Estimates for ideal, clean interfaces

Q: What does ML-estimated r²SCAN+rVV10 give for a film of CoGa(110) on Ti(10-11)?
A: The work of separation is 4.1 J/m².

Q: What does ML-estimated r²SCAN+rVV10 give for β-YSF(0001) with a cubic Cs2PtCl6(111) overlayer?
A: The work of separation is 0.4 J/m².

Task: estimate the ML-estimated r²SCAN+rVV10 result for a film of CoPt(100) on YH<sub>2</sub>(111).
Answer: work of separation 2.8 J/m²

Task: estimate the ML-estimated r²SCAN+rVV10 result for a film of Fe<sub>2</sub>B(211) on TaB<sub>2</sub>(10-12).
Answer: work of separation 3.9 J/m²

Task: estimate the ML-estimated r²SCAN+rVV10 result for P21/c Pd7Se2(10-1) on P213 PdGa(100).
Answer: work of separation 2.8 J/m²

Q: What does ML-estimated r²SCAN+rVV10 give for a film of AgCl(100) on ZnGa<sub>2</sub>O<sub>4</sub>(100)?
A: The work of separation is 0.7 J/m².

Task: estimate the ML-estimated r²SCAN+rVV10 result for a film of TiN(100) on ScB<sub>2</sub>(11-20).
Answer: work of separation 2.3 J/m²

Q: What does ML-estimated r²SCAN+rVV10 give for C2/m NbAs2(20-1) on Cmcm AgCuS(100) (remark: this method failed a lab check: work of separation)?
A: The work of separation is 1 J/m².